Surrogate-model predictions

At the ML-predicted HSE06 hybrid DFT level, a tin dopant on a silicon site adjacent to carbon at an interstitial site in quartz (silica) (space group P3221) (remark: shallow levels aren't counted) shows a transition level below conduction band (0/-1) of 2.6 eV.
According to ML-predicted HSE06 hybrid DFT, an iodine dopant on a nitrogen site adjacent to iron at an interstitial site in AlN (aluminum nitride) (remark: shallow levels aren't counted) has a transition level above valence band (+2/+1) of 4.26 eV.
According to ML-HSE06 hybrid DFT, a vacant oxygen site adjacent to fluorine at an interstitial site in MgO (magnesium oxide) (remark: shallow levels aren't counted) has a transition level above valence band (+1/0) of 3.74 eV.
At the ML-predicted HSE06 hybrid DFT level, a boron dopant on a silicon site adjacent to a potassium dopant on a silicon site in zircon-type hafnium silicate (remark: shallow levels aren't counted) shows a transition level above valence band (-3/-4) of 3.7 eV.
At the surrogate HSE06 hybrid DFT level, a nitrogen dopant on an oxygen site adjacent to chlorine at an interstitial site in ZnO (zinc oxide) (remark: shallow levels aren't counted) shows a transition level above valence band (+3/+1) of 0.06 eV.
At the estimated HSE06 hybrid DFT level, a cobalt dopant on a silicon site adjacent to a sulfur dopant on a carbon site in 3C-silicon carbide (space group F-43m) (remark: shallow levels aren't counted) shows a transition level below conduction band (+2/+1) of 2.01 eV.
At the ML-estimated r2SCAN meta-GGA level, indium hopping between interstitial positions in monoclinic hafnium oxide (space group P21/c) (q=+3) shows a migration barrier of 2.36 eV.
According to estimated HSE06 hybrid DFT, lanthanum on a lattice site adjacent to oxygen at an interstitial site in C (carbon) (space group Fd-3m) (remark: shallow levels aren't counted) has a transition level below conduction band (+1/0) of 3.12 eV.
According to ML-predicted HSE06 hybrid DFT, a nitrogen dopant on an arsenic site adjacent to a vacant indium site in CuAu-type In0.5Ga0.5As (an ordered alloy) (remark: shallow levels aren't counted) has a transition level below conduction band (-1/-2) of 0.25 eV.
At the estimated HSE06 hybrid DFT level, an iron dopant on an aluminum site adjacent to a lanthanum dopant on an aluminum site in sapphire (alumina) (remark: shallow levels aren't counted) shows a transition level above valence band (+3/+2) of 0.05 eV.
At the ML-estimated HSE06 hybrid DFT level, Se on O's site next to interstitial Be in rhombohedral LaAlO3 (space group R-3c) (remark: shallow levels aren't counted) shows a transition level above valence band (+2/0) of 4.61 eV.
At the surrogate r2SCAN meta-GGA level, vacancy-assisted diffusion of substitutional barium on calcium sites in fluorite-type calcium fluoride (space group Fm-3m) (q=-2) shows a migration barrier of 2.73 eV.
According to ML-predicted HSE06 hybrid DFT, a lithium dopant on a beryllium site adjacent to an yttrium dopant on a beryllium site in wurtzite beryllium oxide (space group P63mc) has a binding energy (positive if they attract) (Li_Be(-1) + Y_Be(+1) → Li_Be–Y_Be(0)) of 0.71 eV.
At the ML-estimated r2SCAN meta-GGA level, vacancy-assisted diffusion of substitutional oxygen on arsenic sites in AlAs (aluminum arsenide) (q=+2) shows a migration barrier of 2.49 eV.
At the estimated HSE06 hybrid DFT level, antisite nitrogen on the boron sublattice adjacent to a tin dopant on a boron site in h-boron nitride shows a binding energy (positive if they attract) (N_B(-1) + Sn_B(-1) → N_B–Sn_B(-2)) of 1.18 eV.
At the surrogate r2SCAN meta-GGA level, vacancy-assisted diffusion of substitutional iron on zirconium sites in tetragonal zirconia (space group P42/nmc) (q=-3) shows a migration barrier of 3.02 eV.
According to ML-HSE06 hybrid DFT, antisite gallium on the arsenic sublattice adjacent to a molybdenum dopant on a gallium site in GaAs (gallium arsenide) has a binding energy (positive if they attract) (Ga_As(0) + Mo_Ga(+1) → Ga_As–Mo_Ga(+1)) of 1.31 eV.
At the surrogate HSE06 hybrid DFT level, a beryllium dopant on an indium site adjacent to a beryllium dopant on an indium site in bixbyite indium oxide (space group Ia-3) shows a binding energy (positive if they attract) (Be_In(-1) + Be_In(-1) → Be_In–Be_In(-2)) of -0.27 eV.
At the surrogate HSE06 hybrid DFT level, a calcium dopant on a zinc site adjacent to a nitrogen dopant on a sulfur site in sphalerite (zinc sulfide) shows a binding energy (positive if they attract) (Ca_Zn(0) + N_S(0) → Ca_Zn–N_S(0)) of 0.56 eV.
According to surrogate HSE06 hybrid DFT, a selenium dopant on an oxygen site adjacent to hydrogen at an interstitial site in quartz-type germanium dioxide has a binding energy (positive if they attract) (Se_O(0) + H_i(+1) → Se_O–H_i(+1)) of 0.22 eV.
According to ML-estimated HSE06 hybrid DFT, nitrogen hopping between interstitial positions in rhombohedral lithium tantalate (space group R3c) (q=+1) has a migration barrier of 1.41 eV.
According to ML-predicted HSE06 hybrid DFT, Be on Y's site next to Ge on Y's site in cubic Y2O3 (space group Ia-3) (remark: shallow levels aren't counted) has a transition level above valence band (0/-2) of 3.89 eV.
According to ML-estimated HSE06 hybrid DFT, Ca on Zn's site next to Y on Ga's site in InGaZnO4 (space group P2/m) (an ordered alloy) has a binding energy (positive if they attract) (Ca_Zn(0) + Y_Ga(+1) → Ca_Zn–Y_Ga(+1)) of 0.1 eV.
According to ML-estimated HSE06 hybrid DFT, a rhenium dopant on a lanthanum site adjacent to a silicon dopant on a lanthanum site in hexagonal lanthanum oxide (space group P-3m1) (remark: shallow levels aren't counted) has a transition level below conduction band (+4/+3) of 3.53 eV.